A fitted model's guesses (not calculations).

ML-r2SCAN run on ZrB12 (space group Fm-3m) finished: average linear thermal expansion coefficient at 300 K = 5 ppm/K
ML-HSE06 run on Cs2SnCl6 (space group Fm-3m), (111) surface plane, from the bulk band edges finished: VBM depth below vacuum = 7.7 eV
an ML model of a dielectric-dependent hybrid + SOC run on SrTiO3/Ca0.5Pb0.5Hf0.75Ti0.25O3 heterojunction grown on BiSc0.5In0.5O3(001) (remark: this method failed a lab check) finished: conduction-band offset (Ca0.5Pb0.5Hf0.75Ti0.25O3 minus SrTiO3) = 0.7 eV
ML-r2SCAN run on Ta2Mn6Co4AsP3 (space group P4mm) finished: free-carrier plasma frequency = 1.9 eV
ML-r2SCAN run on Sc3AlFe4Tc4 (space group P3m1) finished: formation energy from the elements = -0.2 eV atom⁻¹
ML-r2SCAN+D4 run on GaTeBr (space group P3m1) finished: shear modulus = 12 GPa
ML-HSEsol run on LiSbBi2Se6 (space group Cc) finished: electronic dielectric constant = 11
ML-r2SCAN with HSE06 band edges run on Cu2InGaS4 (space group I-4), antisite S on the Ga sublattice (remark: further charges may be stable) finished: E(0/-1) - E_VBM = 0.9 eV
ML-HSE06 run on MgSO2 (space group P-1) finished: estimated bandgap = 4.4 eV
ML-r2SCAN+rVV10 run on Ra2BiI (space group R-3m) finished: electron band mass = 0.4 m_e
ML-r2SCAN run on V2Pd5Cu (space group P4/mmm) finished: shear modulus = 75 GPa
ML-r2SCAN+rVV10 with HSE06 band edges run on K2Ca10As3Cl4F9 (space group P-1), vacant F site (remark: further charges may be stable) finished: E(+1/0) - E_VBM = 1.4 eV
ML-r2SCAN+rVV10 run on Sr2LaCu (space group Cmcm), (041) surface plane finished: surface energy per unit area = 0.6 J m-2
ML-r2SCAN with hybrid band edges run on Be0.7Ga0.3O2.2/GaN insulator-semiconductor interface (remark: a learned potential made the glass; this method failed a lab check) finished: conduction band offset (Be0.7Ga0.3O2.2 minus GaN) = 2.5 eV
ML-r2SCAN, quasi-harmonic to first order run on Y5ScCrPd7Ru4 (space group P-6m2) finished: αV/3 at 300 K (r2SCAN) = 10 ppm/K
ML-r2SCAN run on CaBi2Te4 (space group P2/m) finished: shear modulus = 16 GPa